# Neural-network predictions for real and hypothetical materials (not first-principles results)

Calculations on Ca₂Pd₃CuSi₂ (No. 107) with ML-r²SCAN yield a mean interband ε″ (800–2500 nm) of 30.4.
With ML-r²SCAN, we obtain for Hf₆Al₂Si₃Ni (No. 11) a mean interband ε″ (800–2500 nm) of 32.3.
Calculations on Ba₂Zn₃Ga₄In (No. 115) with ML-r²SCAN yield a mean interband ε″ (800–2500 nm) of 24.3.
With ML-r²SCAN, we obtain for La₃Au₂Zn₂ (No. 71) a mean interband ε″ (800–2500 nm) of 47.0.
Calculations on Mn₂AlNi₅Ag₄Au (No. 164) with ML-r²SCAN yield a mean interband ε″ (800–2500 nm) of 24.1.
With ML-r²SCAN, we obtain for MgIn₅Sc (No. 123) a mean interband ε″ (800–2500 nm) of 57.3.
Calculations on SrNiPAs (No. 129) with ML-r²SCAN+rVV10 yield a mean interband ε″ (800–2500 nm) of 16.1.
With ML-r²SCAN, we obtain for Au₄Ga₃Sn₃ (No. 156) a mean interband ε″ (800–2500 nm) of 64.7.
With ML-r²SCAN+rVV10, we obtain for ordered YTe₀.₇₅Se₀.₂₅ (No. 65) a mean interband ε″ (800–2500 nm) of 23.1.
With ML-r²SCAN, we obtain for Ta₈Al₆V₂Fe₉ (No. 140) a mean interband ε″ (800–2500 nm) of 38.0.
Calculations on Y₆C₃TeS₂ (No. 12) with ML-r²SCAN yield a mean interband ε″ (800–2500 nm) of 6.0.
Calculations on SrPtAl₂Si (No. 107) with ML-r²SCAN yield a mean interband ε″ (800–2500 nm) of 15.1.
With ML-r²SCAN+rVV10, we obtain for AuNb₂Te₄ (No. 156) a mean interband ε″ (800–2500 nm) of 7.6.
Calculations on MgHfRhIr (No. 216) with ML-r²SCAN yield a mean interband ε″ (800–2500 nm) of 56.3.
With ML-r²SCAN, we obtain for TmRu2 (P63/mmc) a mean interband ε″ (800–2500 nm) of 53.5.
With ML-r²SCAN, we obtain for EuCuAl4 (Cmcm) a mean interband ε″ (800–2500 nm) of 48.5.